- Bi2Ti4O11 (space group C2/c), (111) surface: ML-r²SCAN+U energy of occupied surface states above the valence band maximum 0.22 eV